Q: What does ML-r2SCAN+rVV10 with HSE06 band edges give for the Cd(0001)/Zr-ended CaZrO3(010) interface?
A: The n-SBH is 2.02 eV.

Task: estimate the ML-r2SCAN+rVV10 with HSE06 band edges result for Os(0001) on SrO-ended SrTiO3(001) (cubic perovskite structure).
Answer: n-SBH 1.75 eV

Q: What does ML-r2SCAN+rVV10 with HSE06 band edges give for the Pt3Sn(111)/Li2SiO3(100) interface?
A: The n-SBH is 3.95 eV.

Q: What does ML-r2SCAN+rVV10 with HSE06 band edges give for CuZn(110) on TiO2(001) (brookite structure)?
A: The n-SBH is 0.49 eV.

Task: estimate the ML-r2SCAN+rVV10 with HSE06 band edges result for the Ga(010)/YF3(010) interface.
Answer: n-SBH 4.06 eV

Task: estimate the ML-r2SCAN+rVV10 with HSE06 band edges result for the Tl(0001)/Hf-ended SrHfO3(101) interface.
Answer: n-SBH 2.36 eV

Q: What does ML-r2SCAN+rVV10 with HSE06 band edges give for the Rh(001)/AlN(10−10) interface?
A: The n-SBH is 3.44 eV.

Task: estimate the ML-r2SCAN+rVV10 with HSE06 band edges result for Ag(001) on SrMoO4(112) (scheelite structure).
Answer: n-SBH 0.98 eV